In0.5Ga0.5As0.875P0.125/In0.125Al0.6875Ga0.1875As0.625Sb0.375 on GaAs(110) by ML-HSE06 + spin-orbit coupling (remark: this method failed a lab check) => valence band offset ΔE_v (positive if lower in In0.125Al0.6875Ga0.1875As0.625Sb0.375) -0.2 eV
In0.25Ga0.75As0.125Sb0.875/InGaAs (In fraction 0.75), pseudomorphic on AlAs0.375Sb0.625(110) by ML-HSE06 + spin-orbit coupling (remark: this method failed a lab check) => valence band offset ΔE_v (positive if lower in In0.75Ga0.25As) 0.8 eV
InGaAs (In fraction 0.875)/GaAs, pseudomorphic on GaSb(110) by ML-HSE06 + spin-orbit coupling (remark: this method failed a lab check) => valence band offset ΔE_v (positive if lower in GaAs) -0.2 eV
Al0.3125Ga0.6875Sb/In0.25Ga0.75Sb on GaSb(001) by ML-HSE06 + spin-orbit coupling (remark: this method failed a lab check) => valence band offset ΔE_v (positive if lower in In0.25Ga0.75Sb) -0.2 eV
AlAs0.5P0.3125Sb0.1875/In0.25Al0.1875Ga0.5625As, pseudomorphic on In0.375Al0.625Sb(110) by ML-HSE06 + spin-orbit coupling (remark: this method failed a lab check) => valence band offset ΔE_v (positive if lower in In0.25Al0.1875Ga0.5625As) -0.2 eV
GaAsP (P fraction 0.4375)/GaAsSb (Sb fraction 0.25), pseudomorphic on GaAs(001) by ML-HSE06 + spin-orbit coupling (remark: this method failed a lab check) => valence band offset ΔE_v (positive if lower in GaAs0.75Sb0.25) -0.5 eV
In0.75Al0.25As0.1875Sb0.8125/Al0.1875Ga0.8125As0.875P0.125, pseudomorphic on InP(001) by ML-HSE06 + spin-orbit coupling (remark: this method failed a lab check) => valence band offset ΔE_v (positive if lower in Al0.1875Ga0.8125As0.875P0.125) 0.8 eV
Si0.53125Ge0.46875/In0.25Al0.75As0.25P0.75 on InP(001) by ML-HSE06 + spin-orbit coupling (remark: this method failed a lab check) => valence band offset ΔE_v (positive if lower in In0.25Al0.75As0.25P0.75) 0.8 eV
AlGaAs (Al fraction 0.1875)/In0.3125Ga0.6875As0.75Sb0.25, pseudomorphic on GaAs(001) by ML-HSE06 + spin-orbit coupling (remark: this method failed a lab check) => valence band offset ΔE_v (positive if lower in In0.3125Ga0.6875As0.75Sb0.25) -0.6 eV
In0.8125Ga0.1875As0.4375P0.5625/InP on GaAs(110) by ML-HSE06 + spin-orbit coupling (remark: this method failed a lab check) => valence band offset ΔE_v (positive if lower in InP) 0.2 eV
InAlAs (In fraction 0.6875)/InAlP (In fraction 0.25), pseudomorphic on InP(001) by ML-HSE06 + spin-orbit coupling (remark: this method failed a lab check) => valence band offset ΔE_v (positive if lower in In0.25Al0.75P) 0.4 eV
Zn0.0625Cd0.4375Mg0.5Se/CdMgTe (Cd fraction 0.375), pseudomorphic on InP(001) by ML-HSE06 + spin-orbit coupling (remark: this method failed a lab check) => valence band offset ΔE_v (positive if lower in Cd0.375Mg0.625Te) -1.1 eV
CdS0.4375Se0.4375Te0.125/In0.0625Al0.9375As0.375Sb0.625, pseudomorphic on Al0.75Ga0.25Sb(110) by ML-HSE06 + spin-orbit coupling (remark: this method failed a lab check) => valence band offset ΔE_v (positive if lower in In0.0625Al0.9375As0.375Sb0.625) -1.0 eV
Al0.5Ga0.5As0.3125P0.6875/In0.0625Al0.0625Ga0.875As on In0.6875Ga0.3125As(001) by ML-HSE06 + spin-orbit coupling (remark: this method failed a lab check) => valence band offset ΔE_v (positive if lower in In0.0625Al0.0625Ga0.875As) -0.3 eV
Al0.375Ga0.625As0.8125Sb0.1875/Cd0.4375Mg0.5625Se on GaAs(001) by ML-HSE06 + spin-orbit coupling (remark: this method failed a lab check) => valence band offset ΔE_v (positive if lower in Cd0.4375Mg0.5625Se) 1.4 eV
In0.6875Ga0.3125As0.375P0.625/In0.25Al0.75As0.625Sb0.375, pseudomorphic on GaAs(001) by ML-HSE06 + spin-orbit coupling (remark: this method failed a lab check) => valence band offset ΔE_v (positive if lower in In0.25Al0.75As0.625Sb0.375) -0.5 eV
InGaAs (In fraction 0.5)/AlAsSb (Sb fraction 0.3125), pseudomorphic on GaAs(110) by ML-HSE06 + spin-orbit coupling (remark: this method failed a lab check) => valence band offset ΔE_v (positive if lower in AlAs0.6875Sb0.3125) 0.2 eV
InAs0.75P0.25/In0.4375Al0.1875Ga0.375As on In0.75Al0.25As(001) by ML-HSE06 + spin-orbit coupling (remark: this method failed a lab check) => valence band offset ΔE_v (positive if lower in In0.4375Al0.1875Ga0.375As) 0.0 eV
Si/AlAs0.875P0.125 on Si0.96875Ge0.03125(001) by ML-HSE06 + spin-orbit coupling (remark: this method failed a lab check) => valence band offset ΔE_v (positive if lower in AlAs0.875P0.125) 0.1 eV
Si/Ge0.90625Sb0.09375, pseudomorphic on Si0.5Ge0.5(001) by ML-HSE06 + spin-orbit coupling (remark: this method failed a lab check) => valence band offset ΔE_v (positive if lower in Ge0.90625Sb0.09375) -1.0 eV
AlAs/ZnCdS (Zn fraction 0.5625), pseudomorphic on Al0.9375Ga0.0625As(001) by ML-HSE06 + spin-orbit coupling (remark: this method failed a lab check) => valence band offset ΔE_v (positive if lower in Zn0.5625Cd0.4375S) 1.0 eV
HgZnSe (Hg fraction 0.1875)/In0.5Al0.375Ga0.125As, pseudomorphic on InP(001) by ML-HSE06 + spin-orbit coupling (remark: this method failed a lab check) => valence band offset ΔE_v (positive if lower in In0.5Al0.375Ga0.125As) -0.4 eV
Al0.375Ga0.625As/InAs on AlP0.1875Sb0.8125(001) by ML-HSE06 + spin-orbit coupling (remark: this method failed a lab check) => valence band offset ΔE_v (positive if lower in InAs) 0.0 eV
Hg0.4375Mg0.5625S0.5Se0.5/In0.0625Al0.1875Ga0.75As0.25Sb0.75, pseudomorphic on GaSb(001) by ML-HSE06 + spin-orbit coupling (remark: this method failed a lab check) => valence band offset ΔE_v (positive if lower in In0.0625Al0.1875Ga0.75As0.25Sb0.75) -1.4 eV
Zn0.4375Cd0.5625Se0.75Te0.25/In0.875Al0.125P on GaSb(110) by ML-HSE06 + spin-orbit coupling (remark: this method failed a lab check) => valence band offset ΔE_v (positive if lower in In0.875Al0.125P) -0.2 eV
GaAsSb (Sb fraction 0.5)/InAsSb (Sb fraction 0.0625), pseudomorphic on InAs(110) by ML-HSE06 + spin-orbit coupling (remark: this method failed a lab check) => valence band offset ΔE_v (positive if lower in InAs0.9375Sb0.0625) 0.3 eV
In0.5Ga0.5As/In0.9375Al0.0625As0.6875Sb0.3125 on GaSb(001) by ML-HSE06 + spin-orbit coupling (remark: this method failed a lab check) => valence band offset ΔE_v (positive if lower in In0.9375Al0.0625As0.6875Sb0.3125) -0.1 eV
SiGe (Ge fraction 0.0625)/SiSn (Sn fraction 0.125), pseudomorphic on GaAs(110) by ML-HSE06 + spin-orbit coupling (remark: this method failed a lab check) => valence band offset ΔE_v (positive if lower in Si0.875Sn0.125) -0.1 eV
AlAsP (P fraction 0.375)/InGaAs (In fraction 0.4375), pseudomorphic on AlAs(001) by ML-HSE06 + spin-orbit coupling (remark: this method failed a lab check) => valence band offset ΔE_v (positive if lower in In0.4375Ga0.5625As) -0.8 eV
GaSb/InAlP (In fraction 0.75), pseudomorphic on GaAs(001) by ML-HSE06 + spin-orbit coupling (remark: this method failed a lab check) => valence band offset ΔE_v (positive if lower in In0.75Al0.25P) 1.6 eV
InGaAs (In fraction 0.625)/GaPSb (Sb fraction 0.4375), pseudomorphic on InP(110) by ML-HSE06 + spin-orbit coupling (remark: this method failed a lab check) => valence band offset ΔE_v (positive if lower in GaP0.5625Sb0.4375) -0.2 eV
In0.5Al0.5As0.25P0.75/GaAs on Ge(110) by ML-HSE06 + spin-orbit coupling (remark: this method failed a lab check) => valence band offset ΔE_v (positive if lower in GaAs) -0.5 eV